Estimates, from a fitted model

For each compound: ML-estimated band-gap energy [eV]; ML-estimated fusion temperature [K]; ML-estimated linear thermal expansivity [ppm/K]; ML-estimated Debye temperature [K]; ML-estimated ΔH_f [eV/atom]
Cr0.84Mn0.16S is 1.31 1500 13 320 -0.9
Sr0.02Cd0.98H2O2 is 4.46 870 15 316 -1.2
SnCu2NiS4 is 1.22 1000 10 293 -0.45
K2.85Rb0.15Sb is 1.11 1000 37 175 -0.50
HfBa2Se4 is 1.26 1700 13 210 -2.0
CsYSe2 is 3.16 1700 16 218 -2.0
La2Mn2Te2O3 is 1.39 1800 14 248 -2.4
BaLu1.2Sc0.8Se4 is 1.85 1800 13 229 -2.1